We used a machine-learned model to estimate what the named method would give for every value below; these are not calculations or measurements. Some random noise has been added.

The value we adopt for the ML-r2SCAN minimum segregation energy (interface minus semiconductor interior, at the most favourable site) of a single Zn atom replacing Si at the SiGe (110) face beneath a layer of Sc3Si5 (remark: an idealized interface) is -0.8 eV.
We consider Ge (germanium) containing an interstitial Zr atom attached to the Sn4V complex, for which the ML-HSE06 interstitial detachment energy (cost of moving the added interstitial far from the cluster, all species neutral) is 2.1 eV.
We consider the complex formed by an aluminum interstitial and a copper interstitial (Alᵢ–Cuᵢ) in 2H-tungsten diselenide, for which the ML-HSE06 association energy for neutral defects (positive = bound) is 0.6 eV.
The short answer is that the ML-r²SCAN+rVV10 work of separation after relaxation for the Pt (111)/ReO3 (110) stack with H at 4.4 atoms per nm² between the layers (remark: this method has passed no lab check, and failed one on pairs that react) is about 0.4 J m⁻².
ML-HSE06 pair binding energy (energy of the isolated neutral defects minus that of the neutral pair) for vanadium on the Te sublattice paired with a single Cu adatom at nearest-neighbour distance in ML MoTe2: 1.96 eV.
Q: What is the ML-HSE06 complex binding energy (neutral pair from neutral constituents, > 0 is attractive) for the nitrogen-oxygen pair (N<sub>C</sub>–O<sub>C</sub>) in 3C-SiC? A: about 1.3 eV.
Entry for a nearest-neighbor C_i–Ni_i pair in Si-I: ML-HSE06 binding energy (positive if they attract) (between neutral defects) = 1.59 eV.
When substitutional B paired with substitutional Ta (B_Si–Ta_Si) in diamond cubic Si is treated with ML-HSE06, the binding energy Eb (energy cost of separating the pair) for neutral pair from neutral constituents is about 1.9 eV.
The table lists the ML-HSE06 sequential binding energy (energy with which the preformed neutral cluster holds one further neutral interstitial) for a complex of one vacancy and one N on adjoining lattice sites in diamond cubic Si (Fd-3m) after capturing one Zr atom in an interstitial position as about 4.36 eV.
The value we adopt for the ML-HSE06 association energy for neutral pair from neutral constituents (positive if bound) of Cu on Si's site next to Sb on C's site in 3C-SiC (F-43m) is 3.8 eV.
[ML-HSE06] The binding energy (positive if they attract) (between neutral defects) for the sodium–strontium complex (Na_i–Sr_Ti) in rutile (TiO2) is about 3.37 eV.
Property: overall cluster binding energy (all species neutral, positive when more stable than the fully separated parts); system: a cluster of two Sn and one C substituted next to a vacancy in diamond-cubic Ge (Fd-3m); ML-HSE06 value: 1.3 eV.
Method: ML-r2SCAN; property: interfacial dopant segregation energy; structure: Ni at an interstitial site located at the Si (001)/Au2Ga (relaxed from COD 1510410) boundary (remark: an idealized interface); value: about -1.2 eV.
The value we adopt for the ML-HSE06 binding energy (positive if they attract) (between neutral defects) of a complex of an In-on-Ge substitution and a Fe-on-Si substitution in zinc-blende Si0.5Ge0.5 (F-43m, #216, an ordered alloy) is 0.2 eV.
